# Values estimated by a neural network for known or invented materials

formula; functional; remark; conduction band offset ΔE_c (positive if lower in Al0.8125Ga0.1875Sb) [eV]
Ga0.1875Al0.8125Sb–GaSb0.8125As0.1875 heterointerface on In0.5Al0.5As(001); ML-HSE06 with spin–orbit coupling; this method failed a lab check; -0.11